Machine-learning estimates, not calculations

h-BN in P63/mmc, F on N's site next to interstitial C | surrogate HSE06 | binding energy (positive if they attract) (F_N(+1) + C_i(0) → F_N–C_i(+1)) 3.87 eV
diamond cubic elemental silicon, Co_Si–Co_i pair | ML-predicted HSE06 (remark: shallow levels aren't counted) | transition level above valence band (+1/0) 0.29 eV
ZnTe in F-43m, P migration by the interstitial mechanism, zinc-blende, charge -1 | ML-estimated r²SCAN | migration barrier 0.65 eV
rock salt magnesia, N_O–K_i pair | estimated HSE06 (remark: shallow levels aren't counted) | transition level below conduction band (+4/+2) 6.47 eV
θ-Al2O3 in C2/m, Cu on Al's site next to Ga on Al's site | ML-HSE06 | binding energy (positive if they attract) (Cu_Al(+1) + Ga_Al(0) → Cu_Al–Ga_Al(+1)) -0.01 eV
α-quartz silicon dioxide, Cu_Si–P_Si pair | surrogate HSE06 | binding energy (positive if they attract) (Cu_Si(0) + P_Si(+1) → Cu_Si–P_Si(+1)) 0.79 eV
ZnSe in F-43m, Pt migration by the interstitial mechanism, zinc-blende, charge 0 | estimated r²SCAN | migration barrier 0.67 eV
2H-molybdenum(IV) sulfide, Ni_Mo–Va_Mo pair | surrogate HSE06 (remark: shallow levels aren't counted) | transition level above valence band (-2/-3) 1.36 eV
wurtzite ZnO in #186, K incorporated on the Zn sublattice paired with Te incorporated on the O sublattice | ML-predicted HSE06 (remark: shallow levels aren't counted) | transition level above valence band (+1/0) 1.11 eV
zinc-blende GaAs in F-43m, Se on As's site next to interstitial Co | ML-predicted HSE06 | binding energy (positive if they attract) (between neutral defects) -0.11 eV
rutile germanium oxide in P42/mnm, Sc_Ge–Va_O pair | ML-HSE06 | binding energy (positive if they attract) (Fermi level at mid-gap) 1.13 eV
c-indium sesquioxide, S_O–Se_O pair | estimated HSE06 (remark: shallow levels aren't counted) | transition level above valence band (+2/0) 1.76 eV